Estimated by a model fitted to DFT

crystal  space group  system  theory  migration barrier [eV]
hexagonal La2O3  P-3m1, No. 164  Ga_i migration, 1- charge state  estimated HSE06  0.81
3C-SiC  F-43m, No. 216  vacancy-assisted diffusion of substitutional O on Si sites, neutral charge state  ML-r2SCAN  6.73
GaN  P63mc  As migration by the interstitial mechanism, wurtzite, charge +1  ML-estimated r2SCAN  0.93
zincblende ZnSe  F-43m, No. 216  Hf_i migration, neutral charge state  ML-predicted r2SCAN  1.25
orthorhombic Si2N2O  Cmc2_1, No. 36  C_i migration, neutral charge state  estimated r2SCAN  1.92
HfO2  Pca21  B migration by the interstitial mechanism, polar orthorhombic, charge -3  ML-HSE06  1.5
tetragonal ZrO2  P4_2/nmc, No. 137  Pd_i migration, 2+ charge state  ML-predicted r2SCAN  2.08
zincblende GaAs  F-43m, No. 216  W_i migration, 1+ charge state  surrogate HSE06  1.25
diamond-cubic Si  Fd-3m, No. 227  Nb_i migration, 1- charge state  ML-predicted r2SCAN  1.88
Al2O3  R-3c  Fe migration by the interstitial mechanism, corundum, charge 0  ML-predicted HSE06  2.03
BeO  P63mc  S migration by the interstitial mechanism, wurtzite, charge -2  surrogate r2SCAN  2.33
fcc Ag  Fm-3m, No. 225  vacancy-assisted diffusion of substitutional Pt on Ag sites  estimated r2SCAN  0.9
zincblende ZnTe  F-43m, No. 216  H_i migration, 1+ charge state  ML-predicted r2SCAN  0.5
zincblende InP  F-43m, No. 216  Pd_i migration, 2+ charge state  ML-r2SCAN  0.82
ZnS  F-43m  Hf migration by the vacancy mechanism, zinc-blende, on Zn's site, paired with a vacancy of Zn, charge 0  ML-r2SCAN  1.62
bixbyite Y2O3  Ia-3, No. 206  vacancy-assisted diffusion of substitutional Sr on Y sites, 4- charge state  ML-estimated r2SCAN  2.67
zincblende AlAs  F-43m, No. 216  Ge_i migration, 2+ charge state  surrogate r2SCAN  1.43
zincblende GaSb  F-43m, No. 216  P_i migration, 1- charge state  ML-predicted r2SCAN  0.78
ordered ferroelectric Hf0.5Zr0.5O2  Pc, No. 7  Fe_i migration, 3+ charge state  estimated r2SCAN  2.51
zincblende GaP  F-43m, No. 216  interstitial vanadium diffusion, 2+ charge state  ML-predicted r2SCAN  1.48
YF3  Pnma  Ge migration by the interstitial mechanism, orthorhombic, charge +2  surrogate r2SCAN  1.52
fcc Au  Fm-3m, No. 225  vacancy-assisted diffusion of substitutional As on Au sites  ML-estimated r2SCAN  0.32
fluorite-type CaF2  Fm-3m, No. 225  S_i migration, 2- charge state  ML-predicted r2SCAN  0.92
zincblende BN  F-43m, No. 216  La_i migration, 3+ charge state  surrogate r2SCAN  2.88
bulk 2H-WS2  P6_3/mmc, No. 194  Li_i migration, 1+ charge state  ML-estimated r2SCAN  0.6
α-quartz GeO2  P3_121, No. 152  Fe_i migration, 1+ charge state  surrogate HSE06  0.17
anatase TiO2  I4_1/amd, No. 141  vacancy-assisted diffusion of substitutional Y on Ti sites, 5- charge state  surrogate r2SCAN  2.26
bulk 2H-WSe2  P6_3/mmc, No. 194  Ti_i migration, 2+ charge state  surrogate r2SCAN  1.58
wurtzite AlN  P6_3mc, No. 186  S_i migration, 2+ charge state  ML-r2SCAN  1.69
rhombohedral LiTaO3  R3c, No. 161  As_i migration, 1+ charge state  ML-predicted HSE06  0.94
rocksalt ZrN  Fm-3m, No. 225  vacancy-assisted diffusion of substitutional Hf on Zr sites  surrogate r2SCAN  4.42
α-quartz SiO2  P3_221, No. 154  S_i migration, 2+ charge state  estimated r2SCAN  0.76